Q: What does ML-r2SCAN with HSE06 band edges give for Ce substituting for Zr in ordered PbZr0.5Ti0.5O3 (space group R3m, rhombohedral) (remark: further charges may be stable)?
A: The acceptor ionization energy (0/−) is 2.85 eV.

Task: estimate the ML-HSE06 result for Sr3Ge2Po6 (space group R-3c).
Answer: predicted band gap Eg 1.20 eV

Task: estimate the ML-r2SCAN+rVV10 result for PtSi(011) (Pnma) grown on BiGaO3(001) (Pcca) (remark: this method failed a lab check).
Answer: work of separation per unit area 1.59 J/m²

Task: estimate the ML-r2SCAN+rVV10 result for SrMg(110) (Pm-3m) grown on AlInN2(100) (Pmc2_1) [wurtzite (11-20)] (remark: this method failed a lab check).
Answer: work of separation per unit area 2.10 J/m²

Task: estimate the ML-r2SCAN+rVV10 result for C16H32N8O4PtSe4 (space group P-1, triclinic).
Answer: electron band mass 4.6 m_e

Q: What does ML-r2SCAN give for a neutral O vacancy defect in SrTiO3 (space group R3m, rhombohedral) (at the O-rich extreme)?
A: The formation enthalpy is 5.48 eV.

Task: estimate the ML-r2SCAN result for RbBaYWO6 (space group F-43m, cubic) (remark: without LO-TO splitting).
Answer: highest optical phonon frequency at Γ 850 cm^-1

Q: What does ML-r2SCAN give for the (10-10) surface plane of Y6ZnSn2 (space group P-62m, hexagonal)?
A: The electron work function is 3.22 eV.

Q: What does ML-r2SCAN+rVV10 give for bilayer GeS (remark: this method failed a lab check)?
A: The separation energy per unit area is 0.461 J/m².

Task: estimate the ML-r2SCAN with HSE06's shift result for amorphous As23In38Se39 (remark: a learned potential made the glass; this method failed a lab check).
Answer: predicted optical band gap Eg from the Tauc plot 0.86 eV

Task: estimate the ML-r2SCAN result for crystalline Nb3Ta deposited on amorphous ZrO2, with 7 interfacial O atoms per nm² (remark: a learned potential made the glass).
Answer: W_sep (unrelaxed) 2.75 J/m²

Task: estimate the ML-HSE06+D3 result for W2O5(CrO4) (space group P21/c).
Answer: formation energy per atom -1.89 eV/atom

Q: What does ML-r2SCAN give for LaSiF7 (space group P2_1/c, monoclinic)?
A: The predicted band gap Eg is 6.96 eV.

Task: estimate the ML-r2SCAN+rVV10 result for HgMg2Te3 (space group P-4n2, tetragonal) (temperature: 300 K).
Answer: isotopically pure κph 1.24 W/mK

Q: What does ML-r2SCAN give for the (331) surface plane of cubic Laves phase ZrIr2?
A: The electron work function is 4.17 eV.

Q: What does ML-r2SCAN give for RbBa3Ca12Bi16O48 (space group Fm-3)?
A: The shear elastic modulus is 62 GPa.